Estimates only: a machine-learned model predicted what each named method would give, and no value below is a calculation or measurement. Some random noise has been added.

In this work, the binding energy for the centre in bulk 2H-MoS2 resulting from the capture of a single Au interstitial by the Mo monovacancy (remark: all defects neutral) at the ML-HSE06 level is 2.7 eV.
ML-HSE06 predicts the pair dissociation energy (energy needed to split the neutral pair into isolated neutral defects) for the first-neighbour pair formed by one Zr atom in an interstitial position and Sb occupying one S site in MoS2 (P63/mmc) to be 1.05 eV.
The ML-HSE06 prediction for the pair stabilization energy (energy saved by combining two neutral defects into a neutral complex) of Ta on the Ge sublattice next to a vacancy left by a missing O atom in GeO2 (P42/mnm) is -0.8 eV.
Next is the B adatom with the H-on-Se substitution as its nearest neighbour in monolayer MoSe2 (remark: all defects neutral), where ML-HSE06 puts the binding energy at 2.6 eV.
ML-HSE06 predicts the pair binding energy (energy of the isolated neutral defects minus that of the neutral pair) for Ga at a site normally held by Ti as a nearest neighbour of a single Sr vacancy in tetragonal SrTiO3 to be -0.3 eV.
[ML-HSE06] The pairing energy (isolated neutral defects minus neutral pair, positive if bound) for the first-neighbour pair formed by a single Sc interstitial and one Pt atom in an interstitial position in Al2O3 (R-3c) is 3.1 eV.
[ML-HSE06] The binding energy (separated minus paired, all defects neutral) for bixbyite In2O3 with Al at an interstitial site sitting right next to Br occupying one O site is -1.7 eV.
